Mo3Tl on amorphous HfO2 was studied in ML-r2SCAN (remark: a learned potential made the glass), where its unrelaxed work of adhesion equals 0.96 J/m2.
the HfSiO4–crystalline Nb3W interface was studied in ML-r2SCAN (remark: a learned potential made the glass), where its unrelaxed work of adhesion equals 2.25 J/m2.
the HfSiO4–Hf interface, with 7 interfacial O atoms per nm² was studied in ML-r2SCAN (remark: a learned potential made the glass), where its unrelaxed work of adhesion equals 2.07 J/m2.
Within ML-r2SCAN, the SiO2–Sr3Hf interface (remark: a learned potential made the glass) is found to have an unrelaxed work of adhesion of 3.10 J/m2.
Within ML-r2SCAN, the HfO2–crystalline Ti3Tl interface, with 7 interfacial O atoms per nm² (remark: a learned potential made the glass) is found to have an unrelaxed work of adhesion of 3.34 J/m2.
Within ML-r2SCAN, the Al2O3–crystalline W3ZrC4 interface (remark: a learned potential made the glass) is found to have an unrelaxed work of adhesion of 1.31 J/m2.
Within ML-r2SCAN, crystalline V3ZrC4 on amorphous Al2O3 (remark: a learned potential made the glass) is found to have an unrelaxed work of adhesion of 1.12 J/m2.
Within ML-r2SCAN, the HfO2–crystalline AlW interface, with 2 interfacial O atoms per nm² (remark: a learned potential made the glass) is found to have an unrelaxed work of adhesion of 3.08 J/m2.
Within ML-r2SCAN, the Al2O3–largely disordered Sc3Ni interface (remark: a learned potential made the glass) is found to have an unrelaxed work of adhesion of 4.47 J/m2.
Within ML-r2SCAN, the ZrO2–largely disordered BaN interface (remark: a learned potential made the glass) is found to have an unrelaxed work of adhesion of 2.58 J/m2.
Within ML-r2SCAN, the Al2O3–crystalline Au3Ta interface (remark: a learned potential made the glass) is found to have an unrelaxed work of adhesion of 1.77 J/m2.
Within ML-r2SCAN, the SiO2–crystalline PtTa interface (remark: a learned potential made the glass) is found to have an unrelaxed work of adhesion of 1.99 J/m2.
the Al2O3–crystalline Co3TaC4 interface, with 2 interfacial O atoms per nm² was studied in ML-r2SCAN (remark: a learned potential made the glass), where its unrelaxed work of adhesion equals 2.24 J/m2.
Pb3Sn on amorphous HfO2 was studied in ML-r2SCAN (remark: a learned potential made the glass), where its unrelaxed work of adhesion equals 0.28 J/m2.
Within ML-r2SCAN, the ZrO2–crystalline CdNb interface (remark: a learned potential made the glass) is found to have an unrelaxed work of adhesion of 2.19 J/m2.
the ZrO2–FeGa interface was studied in ML-r2SCAN (remark: a learned potential made the glass), where its unrelaxed work of adhesion equals 0.87 J/m2.